Formula; Functional; Unrelaxed W_sep [J m-2]
tantalum(111)/single-layer tin monosulfide junction; ML-r2SCAN+rVV10; 5.29
monolayer GaS on PdTe2; ML-r2SCAN+rVV10; 0.22
palladium(111)/single-layer tin monoxide junction; ML-r2SCAN+rVV10; 2.35
zirconium silicon sulfide/single-layer molybdenum diselenide junction; ML-r2SCAN+rVV10; 0.30
osmium(10-10)/single-layer bismuth oxyiodide junction; ML-r2SCAN+rVV10; 0.83
copper(100)/single-layer germanium selenide junction; ML-r2SCAN+rVV10; 1.34
monolayer PdS2 on AuIn2(111); ML-r2SCAN+rVV10; 0.52
monolayer WSi2N4 on Mg(10-10); ML-r2SCAN+rVV10; 0.20
nickel disilicide (111)/single-layer bismuth oxyiodide junction; ML-r2SCAN+rVV10; 0.28
tin(101)/single-layer platinum ditelluride junction; ML-r2SCAN+rVV10; 0.53
hafnium(0001)/single-layer hafnium diselenide junction; ML-r2SCAN+rVV10; 1.97
gold(111)/single-layer α-In2Se3 (tetrahedral indium down) junction; ML-r2SCAN+rVV10; 0.51
rhodium(100)/single-layer bismuth selenide junction; ML-r2SCAN+rVV10; 3.67
Cu3Au(111)/single-layer hafnium diselenide junction; ML-r2SCAN+rVV10; 0.75
vanadium ditelluride/single-layer bismuth oxychloride junction; ML-r2SCAN+rVV10; 0.22
PtTe/single-layer platinum diselenide junction; ML-r2SCAN+rVV10; 0.35
rhodium ditelluride/single-layer h-BN junction; ML-r2SCAN+rVV10; 0.25
platinum ditelluride/single-layer molybdenum ditelluride junction; ML-r2SCAN+rVV10; 0.28
monolayer GeS on ZrSiS; ML-r2SCAN+rVV10; 0.32
tantalum nitride (100)/single-layer gallium telluride junction; ML-r2SCAN+rVV10; 1.34
monolayer BiOBr on Pd(100); ML-r2SCAN+rVV10; 0.80
monolayer ZrS2 on HfTe2; ML-r2SCAN+rVV10; 0.23
monolayer arsenene on TaN(110); ML-r2SCAN+rVV10; 3.05
Ta2Se/single-layer germanium selenide junction; ML-r2SCAN+rVV10; 0.36
aluminum(110)/single-layer palladium diselenide junction; ML-r2SCAN+rVV10; 1.99
rhenium(10-10)/single-layer α-In2Se3 (octahedral indium down) junction; ML-r2SCAN+rVV10; 4.57
nickel ditelluride/single-layer bismuth oxybromide junction; ML-r2SCAN+rVV10; 0.24
vanadium(110)/single-layer tin disulfide junction; ML-r2SCAN+rVV10; 8.31
tantalum nitride (100)/single-layer molybdenum diselenide junction; ML-r2SCAN+rVV10; 1.36
zirconium(0001)/single-layer titanium trisulfide junction; ML-r2SCAN+rVV10; 6.73
cobalt(0001)/single-layer lead iodide junction; ML-r2SCAN+rVV10; 0.59
monolayer phosphorene on Ti2CCl2; ML-r2SCAN+rVV10; 0.26